Surrogate-model predictions for real and hypothetical materials

ML-r²SCAN predicts that the interchange of one Ga atom and one Sb atom in GaTi6Sb (No. 200) (charge: 0) has a defect formation energy E_form of a closely spaced antisite pair of 0.3 eV.
ML-HSE predicts that VUBa3S6 (No. 167) has an estimated bandgap energy of 1.8 eV.
ML-r2SCAN+rVV10 with HSE06 band edges predicts that cubic RuAl(100) on a M'-type GdTaO4(010) substrate (remark: this method failed a lab check; 4f levels left out) has a Schottky barrier Φ_n of 1.4 eV.
ML-r²SCAN gives an isolated Fe solute atom in Ag (No. 194) an impurity solution energy relative to its pure element of 1.2 eV.
ML-r²SCAN gives the YRh2/InGaP2(110) interface an interfacial energy σ of -0.2 J/m2.
ML-r²SCAN gives AlBa4P (No. 12) a bare plasma frequency ω_pl of 1.2 eV.
ML-r2SCAN with HSE06 band edges predicts that the ZrRuSi/Ge(110) interface (remark: this method failed a lab check) has a Schottky barrier Φ_n of 0.5 eV.
ML-r2SCAN+rVV10 predicts that Nb3Se2O4 (No. 156) has an E_form of -2.1 eV atom⁻¹.